Estimates, from a fitted model

For each compound: ML-estimated band gap [electron-volts]; ML-estimated volume per atom [Å^3]; ML-estimated θ_D [K]; ML-estimated highest zone-centre phonon frequency [cm⁻¹]
Er0.59O4VY0.41 (I41/amd) 3.65, 13.23, 436, 900
TlCrFeS3 (P212121) 0.80, 20.6, 228, 400
Sc0.75Al0.25CuO2 3.66, 12.11, 480, 750
Al3Sb2P 1.70, 25.9, 340, 410
Rb3Na4B7O14 5.63, 12.99, 355, 1500
Na2Ho2Sn3O10 4.32, 12.52, 493, 750
Se0.4Ge0.6O2 4.79, 13.39, 349, 900
AlAs0.94P0.06 (F-43m) 2.16, 22.5, 396, 400
Ba4Dy2Sb3S8Cl7 2.50, 27.6, 210, 350
Ag3PSe4 1.60, 23.8, 159, 410
KAs0.9Bi0.1Se2 (P1) 1.51, 30.1, 160, 280
RbNb3Se2O12 3.46, 15.04, 332, 970
Cd0.97Ba0.03Te 1.56, 33.6, 155, 150
Sc2SrSe4 1.81, 24.4, 273, 270
K2SmP2S7 2.87, 25.9, 218, 570
Cs2AgBi0.2Sb0.8Br6 (Fm-3m) 2.13, 35.8, 138, 190